Neural-network predictions for possibly hypothetical materials.

1. a-Sn₀.₇Si₀.₃O₂ on WS₂ monolayer: ML-r2SCAN with hybrid band edges (remark: a learned potential made the glass; this method failed a lab check) conduction-edge offset (Sn₀.₇Si₀.₃O₂ relative to WS₂) -1.1 eV
2. Zn₃In₂W₃N₃F₁₉ [P2₁]: ML-r²SCAN bulk modulus 49 GPa